Machine-learning estimates, not calculations

formula & symmetry & case & functional & remark & result \\
\hline
α-quartz germanium(IV) oxide & - & interstitial C diffusion, doubly negative & estimated r2SCAN meta-GGA & - & migration barrier 1.97 eV \\
2H-MoS2 & P63/mmc & Si on S's site next to Ti on Mo's site & estimated HSE06 hybrid DFT & shallow levels aren't counted & transition level above valence band (0/-1) 0.42 eV \\
monoclinic HfO2 & P21/c & Nb on Hf's site next to interstitial F & surrogate HSE06 hybrid DFT & - & binding energy (positive if they attract) (Nb_Hf(-1) + F_i(-1) → Nb_Hf–F_i(-2)) -0.03 eV \\
diamond-cubic carbon & - & interstitial Ti diffusion, singly positive & ML-predicted r2SCAN meta-GGA & - & migration barrier 2.11 eV \\
α-aluminum(III) oxide & - & $\mathrm{Be_{i}}$–$\mathrm{Zn_{Al}}$ & ML-predicted HSE06 hybrid DFT & - & binding energy (positive if they attract) (Zn_Al(-1) + Be_i(0) → Zn_Al–Be_i(-1)) 0.4 eV \\
h-boron nitride & P6$_3$/mmc & $\mathrm{K_{B}}$–$\mathrm{Ba_{B}}$ & estimated HSE06 hybrid DFT & - & binding energy (positive if they attract) (between neutral defects) 0.34 eV \\
ordered Hf$_{0.5}$Zr$_{0.5}$O$_2$ & Pc & $\mathrm{V_{Zr}}$–$\mathrm{Be_{Zr}}$, an ordered alloy & ML-estimated HSE06 hybrid DFT & - & binding energy (positive if they attract) (Be_Zr(-2) + v_Zr(-4) → Be_Zr–v_Zr(-6)) -0.5 eV \\
baddeleyite (zirconium(IV) oxide) & - & $\mathrm{V_{Zr}}$–$\mathrm{Be_{Zr}}$ & surrogate HSE06 hybrid DFT & - & binding energy (positive if they attract) (between neutral defects) 1.47 eV \\
zinc blende carborundum & - & complex of vanadium replacing Si and Ba replacing C & estimated HSE06 hybrid DFT & - & binding energy (positive if they attract) (Ba_C(+1) + vanadium_Si(+1) → Ba_C–vanadium_Si(+2)) 1.41 eV \\
fluorite-type calcium difluoride & - & interstitial Zr diffusion, doubly positive & ML-predicted r2SCAN meta-GGA & - & migration barrier 2.02 eV \\
wurtzite GaN & P63mc & interstitial Cl next to interstitial Mn & ML-predicted HSE06 hybrid DFT & shallow levels aren't counted & transition level above valence band (+1/0) 2.27 eV \\
wurtzite ZnO & P63mc & Zn on O's site next to interstitial Li & surrogate HSE06 hybrid DFT & shallow levels aren't counted & transition level above valence band (+3/+2) 1.36 eV \\
La2O3 & P-3m1 & S migration by the interstitial mechanism, hexagonal, charge 0 & estimated r2SCAN meta-GGA & - & migration barrier 0.88 eV \\
hafnon (hafnium(IV) silicate) & - & $\mathrm{Co_{i}}$–$\mathrm{Be_{Si}}$ & ML-HSE06 hybrid DFT & shallow levels aren't counted & transition level below conduction band (-1/-2) 0.58 eV \\
zinc monoselenide & - & interstitial Zr diffusion, singly positive & ML-HSE06 hybrid DFT & - & migration barrier 1.34 eV \\
cubic scandium sesquioxide & - & $\mathrm{V_{Sc}}$–$\mathrm{As_{Sc}}$ & ML-estimated HSE06 hybrid DFT & shallow levels aren't counted & transition level above valence band (+3/+2) 0.26 eV \\
tetragonal strontium titanium trioxide & - & $\mathrm{Co_{i}}$–$\mathrm{N_{O}}$ & ML-HSE06 hybrid DFT & - & binding energy (positive if they attract) (N_O(+5) + Co_i(+3) → N_O–Co_i(+8)) -0.29 eV \\
elemental silicon & - & $\mathrm{Ni_{i}}$–$\mathrm{F_{i}}$ & ML-estimated HSE06 hybrid DFT & shallow levels aren't counted & transition level above valence band (+1/-1) 0.73 eV \\
β-trisilicon tetranitride & P6$_3$/m & $\mathrm{Se_{N}}$–$\mathrm{Ge_{Si}}$ & ML-predicted HSE06 hybrid DFT & - & binding energy (positive if they attract) (Fermi level at the conduction band's bottom) 0.17 eV \\
zinc telluride & - & interstitial Br diffusion, singly positive & ML-estimated HSE06 hybrid DFT & - & migration barrier 0.65 eV \\
β-gallium sesquioxide & - & $\mathrm{Na_{Ga}}$–$\mathrm{As_{O}}$ & surrogate HSE06 hybrid DFT & - & binding energy (positive if they attract) (As_O(0) + Na_Ga(-2) → As_O–Na_Ga(-2)) 0.25 eV \\
rhombohedral lanthanum aluminium oxide & - & $\mathrm{Sr_{La}}$–$\mathrm{Li_{La}}$ & ML-estimated HSE06 hybrid DFT & - & binding energy (positive if they attract) (Li_La(+1) + Sr_La(0) → Li_La–Sr_La(+1)) 0.75 eV \\
α-quartz silicon(IV) oxide & - & $\mathrm{O_{i}}$–$\mathrm{B_{Si}}$ & ML-HSE06 hybrid DFT & - & binding energy (positive if they attract) (B_Si(-1) + O_i(-2) → B_Si–O_i(-3)) -1.65 eV \\
aluminium nitride & - & $\mathrm{Cl_{N}}$–$\mathrm{C_{N}}$ & estimated HSE06 hybrid DFT & - & binding energy (positive if they attract) (C_N(-1) + Cl_N(0) → C_N–Cl_N(-1)) 0.32 eV \\